formula  space group  case  theory  remark  result
amorphous SiO2–HfO2 dielectric stack incorporating a layer of Be–Sm–O with cation fractions of 75% Be and 25% Sm  -  -  ML-r²SCAN  a learned potential made the glass; this method failed a lab check; the HfO2 is largely crystalline  Vth shift -0.114 V
SiGeAs2S2  P2_1/c  Si vacancy defect  ML-r2SCAN with HSE06 band edges  further charges may be stable  E(+/0) - E_VBM 0.21 eV
Sr(001) on Ca-ended CaTiO3(010) (orthorhombic perovskite structure)  -  -  ML-r2SCAN+rVV10  this method failed a lab check  ideal work of separation (W_sep) 1.01 J/m²
BaGeSe3  C2/m  (20-1) surface, from the bulk band edges  ML-r2SCAN+rVV10  -  IP 5.08 eV
CaSn2Pb2O9  P4_2/nmc  -  ML-r²SCAN  -  static dielectric constant ε0 21.8
W64Ni36 glass  -  -  ML-r²SCAN  a learned potential made the glass; the modulus is about 15% above a fully relaxed glass's  elastic modulus 202 GPa
ScMgPdZn  F-43m  -  ML-r²SCAN  -  K0 92 GPa
RuPdAs6  Pn-3  -  ML-r2SCAN+rVV10  -  G 78 GPa
NaCuW2V2S12  P2/c  -  ML-r2SCANh  -  formation energy from the elements -0.78 eV per atom
Zr4SbAsP2  P-6m2  (10-10) face  ML-r²SCAN  -  surface energy γ 1.32 J/m²
PdO2  R-3m  -  ML-r2SCAN+rVV10  -  effective mass of a hole (m*h) 3.6 m_0
Rb2ZnBi  Cmcm  -  ML-r2SCAN+rVV10  -  effective mass of a hole (m*h) 1.73 m_0
43.4SnO2–36.1ZrO2–13.9Al2O3–6.6Ga2O3 glass (mol%)  -  -  ML-r2SCAN+rVV10  a learned potential made the glass  per-atom formation energy -2.66 eV per atom
TiSnO4  Cmmm  vanadium-for-Ti substitution  ML-r2SCAN with HSE06 band edges  further charges may be stable  acceptor ionization energy (0/−) 2.71 eV
KNbSi3O9  P-6c2  -  ML-r²SCAN  -  effective mass of a hole (m*h) 2.82 m_0
monolayer germanium monosulfide on a platinum(111) electrode  -  -  ML-r2SCAN+rVV10 with HSE06 band edges  this method failed a lab check  n-type Schottky barrier 1.17 eV
38.9Y2O3–40.3SiO2–20.8MgO glass (mol%)  -  -  an ML model of a learned potential  -  density 4.24 g/cm³
monolayer WSi2N4 on Re(10-10)  -  -  ML-r2SCAN+rVV10 with HSE06 band edges  this method failed a lab check  n-type Schottky barrier 0.76 eV
β-Al0.5In0.5GaO3/β-Ga2O3 on β-Al0.25In0.25Ga1.5O3(010)  -  -  an ML model of a dielectric-dependent hybrid + spin-orbit coupling  this method failed a lab check  conduction band step from the first layer to the second layer 0.06 eV
copper indium sulfide (101) covered by argon(111)  -  -  ML-r2SCAN+rVV10 with HSE06 band edges  -  valence band step from the substrate to the film -5.27 eV
largely disordered Ti3Tl/a-ZrO2 interface  -  -  ML-r²SCAN  a learned potential made the glass; this method failed a lab check  effective work function (EWF) 3.68 eV
Y12La6Pd  P-3m1  -  ML-r²SCAN  -  K0 34.5 GPa
iron(110) in contact with zinc gallate (001) (spinel type)  -  -  ML-r2SCAN+rVV10 with HSE06 band edges  -  n-type Schottky barrier 0.83 eV
ZrSr/a-Al2O3 interface  -  -  ML-r²SCAN  a learned potential made the glass  W_sep (unrelaxed) 2.52 J/m²